# Learned estimates of DFT results for real and hypothetical materials (not calculations)

At the ML-DFT-r2SCAN level, neutral V_N in Mn3InN (Pm-3m, no. 221) (under nitrogen-rich conditions) shows a formation enthalpy of 1.87 eV.